Machine-learning estimates, not calculations

Formula, Theory, Remark, Interface separation energy [J/m2]
orthorhombic Cs₂Se₃(110)/tetragonal BaAl₂Te₄(100) junction, ML-r²SCAN+rVV10, -, 0.38
Im-3m Ta(111) on Fm-3m Rb2TeCl6(111), ML-r²SCAN+rVV10, this method failed a lab check: work of separation, 1.76